Approximate values from a learned model (not simulated directly):

We ran ML-r²SCAN+rVV10 shifted to the HSE06 gap on Sn2DyAlTe5 (No. 36) and found that its index of refraction for c-polarized light (589 nm) is 4.44. We ran ML-r²SCAN shifted to the HSE06 gap on K2Hg(SeO3)2 (R-3m) and found that its index of refraction for c-polarized light (589 nm) is 1.75. When Ag5(PS4)Te (No. 129) is calculated with ML-r²SCAN shifted to the HSE06 gap, the index of refraction for c-polarized light (589 nm) is 3.08. We ran ML-r²SCAN+rVV10 shifted to the HSE06 gap on Ba2SiS4 (Ama2) and found that its index of refraction for c-polarized light (589 nm) is 2.20.